Rough figures, taken from calculations and perturbed at random

Task: estimate the approximate HSE06 result for Y on the Ge sublattice paired with an extra H atom between lattice sites at nearest-neighbour distance in alpha-quartz GeO2 (P3121) (remark: the host may rearrange around Y_Ge–H_i(+2); Y_Ge can rearrange into a lower defect; the host may rearrange around Y_Ge(+2); a lower state of Y_Ge(+2) may be missing).
Answer: binding energy (positive if they attract) (Fermi level at the host's own trapped hole's level) 0.28 eV

Task: estimate the approximate HSE06 result for P in place of one N atom beside In substituting for Ga in wurtzite GaN (P63mc).
Answer: binding energy (positive if they attract) (between neutral defects) -0.55 eV